Output of a DFT surrogate for real and hypothetical materials (not simulated directly):

Ba₂MgH₆ (Cmce), (100)-oriented surface / ML-r2SCAN+rVV10 / VBM depth below vacuum 5.27 eV
inverse trirutile Cr₂MoO₆, (110)-oriented surface / ML-DFT (r2SCAN) / VBM depth below vacuum 6.20 eV
LiLu₂AgMg₈S₁₂ (C2), (010)-oriented surface / ML-DFT (r2SCAN) / VBM depth below vacuum 5.38 eV
NaH₁₈C₁₈Br₇ (P-1), (011)-oriented surface / ML-DFT (r2SCAN) / VBM depth below vacuum 5.82 eV
NaNbO₂ (P6₃/mmc), (0001)-oriented surface / ML-r2SCAN+rVV10 / VBM depth below vacuum 2.69 eV
CaCdGe2N4 (I-4), (110) surface / ML-DFT (r2SCAN) / VBM depth below vacuum 4.63 eV
Ba₂ScWO₆ (R-3m), (11-26)-oriented surface / ML-r2SCAN+rVV10 / VBM depth below vacuum 2.63 eV
BInS₃ (Cmc2₁), (021)-oriented surface / ML-r2SCAN+rVV10 / VBM depth below vacuum 6.37 eV
Cs₂AgBiAt₆ (Fm-3m), (210)-oriented surface / ML-DFT (r2SCAN) / VBM depth below vacuum 5.38 eV
Na₇CuBi₄O₁₆ (P2/m), (001)-oriented surface / ML-DFT (r2SCAN) / VBM depth below vacuum 5.38 eV
Cs₂SrTe₂ (Ibam), (100)-oriented surface / ML-DFT (r2SCAN) / VBM depth below vacuum 3.74 eV
W₃O₈I₂ (C2/c), (111)-oriented surface / ML-DFT (r2SCAN) / VBM depth below vacuum 6.33 eV
Sr3Br2F4 (I4/mmm), (001) surface / ML-DFT (r2SCAN) / VBM depth below vacuum 7.82 eV
SrAl₁₂O₁₉ (P6₃mc), (10-10)-oriented surface / ML-DFT (r2SCAN) / VBM depth below vacuum 5.59 eV
Cs₃PaBi₃Te₃Se₁₄ (P2₁3), (100)-oriented surface / ML-r2SCAN+rVV10 / VBM depth below vacuum 4.31 eV
PbCdF₆ (R-3), (11-20)-oriented surface / ML-DFT (r2SCAN) / VBM depth below vacuum 9.87 eV
BaYAuS₃ (Cmcm), (112)-oriented surface / ML-r2SCAN+rVV10 / VBM depth below vacuum 4.59 eV
MgBeS₂ (P-4m2), (112)-oriented surface / ML-DFT (r2SCAN) / VBM depth below vacuum 6.53 eV
K₄Lu₃NbO₁₂ (P-1), (111)-oriented surface / ML-DFT (r2SCAN) / VBM depth below vacuum 3.60 eV
MgAl₂O₄ (Fd-3m), (100)-oriented surface / ML-r2SCAN+U+rVV10 / VBM depth below vacuum 6.38 eV
RuAsTe (P2₁/c), (011)-oriented surface / ML-DFT (r2SCAN) / VBM depth below vacuum 5.03 eV
Na₈Ag₈YTl₇Cl₄₀ (P-1), (110)-oriented surface / ML-DFT (r2SCAN) / VBM depth below vacuum 6.83 eV
BaMgO2 (Pnma), (102) surface / ML-DFT (r2SCAN) / VBM depth below vacuum 3.42 eV
RbY(SeO₃)₂ (Pna2₁), (110)-oriented surface / ML-DFT (r2SCAN) / VBM depth below vacuum 5.74 eV